Cu1 La2 Mg4 Sr1 (Amm2) by ML-r2SCAN meta-GGA -> unscreened plasma energy of free electrons 2.66 eV